Predictions of a model fitted to DFT for real and hypothetical materials (not first-principles results):

1. MgIrPbWO8 in Pnma, neutral O vacancy, O-rich: ML-r²SCAN unrelaxed formation energy 3.10 eV
2. ordered Ga<sub>0.25</sub>Al<sub>0.75</sub> in Pm-3m, neutral Al vacancy, Al-rich: ML-r²SCAN unrelaxed formation energy 0.58 eV